# Machine-learning estimates for materials that may not exist (not calculations)

ML-r²SCAN run on Pt10TcCd2Nb2Zr (Fm-3m, #225) finished: ε″ (interband, 2 eV) = 31.5
ML-r²SCAN run on Rh3PtSi2 (Pmc21) finished: ε″ (interband, 2 eV) = 20.9
ML-r²SCAN run on Ru3Hf (Pm-3m, #221) finished: ε″ (interband, 2 eV) = 17.3
ML-r²SCAN run on Cu9Ba2Sr (P21/m, #11) finished: ε″ (interband, 2 eV) = 10.4
ML-r²SCAN run on CuNiScCa (Amm2, #38) finished: ε″ (interband, 2 eV) = 14.9
ML-r²SCAN run on PtRuP (F-43m, #216) finished: ε″ (interband, 2 eV) = 15.8
ML-r²SCAN run on Au19Rh15Bi3V3 (Pnnm, #58) finished: ε″ (interband, 2 eV) = 25.7
ML-r²SCAN run on PaS (P63/mmc, #194) finished: ε″ (interband, 2 eV) = 15.5